Surrogate-model predictions for materials that may not exist

ML-r2SCAN+rVV10 run on ordered Cd0.2Zn0.8Te (space group I-4m2), neutral Te vacancy defect (v_Te), under tellurium-rich conditions finished: formation energy E_f = 2.71 eV
ML-r2SCAN run on SrYGaGeO6 (space group Pc), neutral O vacancy defect (v_O), under oxygen-rich conditions finished: formation energy E_f = 5.25 eV